Q: What does ML-r2SCAN+rVV10 with HSE06 band edges give for monolayer InSe supported on Ag (110) (remark: this method failed a lab check)?
A: The electron injection barrier is 0.10 eV.

Task: estimate the ML-r2SCAN+rVV10 with HSE06 band edges result for R-3m CdCN2 (01-12) covered by P-3m1 NiTe2 (0001) (remark: this method failed a lab check).
Answer: electron injection barrier 2.79 eV

Task: estimate the ML-HSE result for AlGaSi2Ag2Te8 (I-4).
Answer: ion-clamped dielectric constant 8.3

Task: estimate the ML-r²SCAN result for Ti6CoTeAs4 (P-31m).
Answer: predicted band gap Eg 0.00 eV

Task: estimate the ML-GGA-PBEsol result for the (101) surface of NdPdPt (I4/mmm).
Answer: electron work function 3.31 eV

Q: What does ML-r2SCAN+rVV10 with HSE06 band edges give for Rh(111) on ZrO2(001) (baddeleyite structure)?
A: The electron injection barrier is 1.75 eV.

Q: What does an ML model of the study of adsorption in HSE06+D4 (starting from r2SCAN's structures) give for a (111) slab of Fe3Ga (Pm-3m)?
A: The HSE06-D4 Ead of O is -0.61 eV.

Q: What does ML-r2SCAN with hybrid band edges give for Lu0.6Zr0.4O1.7 on top of GaN (remark: a learned potential made the glass; this method failed a lab check)?
A: The electron tunneling barrier is 1.53 eV.

Task: estimate the ML-r2SCAN with HSE06's shift result for amorphous S18Ge82 (remark: a learned potential made the glass; this method failed a lab check).
Answer: predicted optical band gap (Tauc) 0.41 eV

Task: estimate the ML-r²SCAN result for Sc10CuNi4Ir (P4/mmm).
Answer: shear modulus G 35.2 GPa

Task: estimate the ML-RPBE result for a (100) slab of YRu4Si3 (P4/mmm).
Answer: CO adsorption energy (RPBE) -2.24 eV

Q: What does ML-r2SCAN, quasi-harmonic to first order give for CaGe2 (Fd-3m)?
A: The r²SCAN orientation-averaged coefficient of linear thermal expansion at room temperature is 19.6 ×10⁻⁶ K⁻¹.

Q: What does ML-r²SCAN give for Ta2VNi6Ga3 (Cmcm)?
A: The plasma frequency is 2.50 eV.

Task: estimate the ML-r²SCAN result for CaY2Zn3 (R3).
Answer: plasma frequency 2.98 eV

Task: estimate the ML-r²SCAN result for VPt2 on BP (001).
Answer: interfacial energy γ 1.32 J/m2

Task: estimate the ML-r2SCAN+rVV10 result for P-3m1 MgCl2(0001) on P-62m SrP(10-10) (remark: this method failed a lab check).
Answer: work of separation W_sep 0.31 J/m2

Task: estimate the ML-r²SCAN result for Ni3SiGe (C2/m).
Answer: shear modulus G 70 GPa

Task: estimate the ML-r2SCAN+rVV10 result for a (001) slab of SrMoO4 (strontium molybdate(VI)) (P21/c).
Answer: ionization potential 7.61 eV

Task: estimate the ML-r2SCAN+rVV10 result for the R-3m Y2C (0001)/R-3c CaCO3 (0001) interface (remark: this method failed a lab check).
Answer: work of separation W_sep 1.49 J/m2

Task: estimate the ML-r²SCAN result for a (20-1) slab of LaPa2Te6 (C2/m).
Answer: electron work function 4.64 eV

Q: What does ML-r²SCAN give for a (11-24) slab of Co2NbGa (P63/mmc)?
A: The electron work function is 4.23 eV.

Q: What does ML-r2SCAN+rVV10 give for amorphous (CaO)0.7(TiO2)0.3 (remark: a learned potential made the glass)?
A: The formation energy is -3.27 eV atom⁻¹.

Task: estimate the ML-r2SCAN+rVV10 result for RhSb3S8 (R-3m) (remark: without LO-TO splitting).
Answer: maximum zone-center phonon frequency (no LO-TO splitting) 340 cm^-1

Task: estimate the ML-r2SCAN+rVV10 result for the P3121 BiPO4 (0001)/P63/mmc MoTe2 (0001) interface (remark: this method failed a lab check).
Answer: work of separation W_sep 0.28 J/m2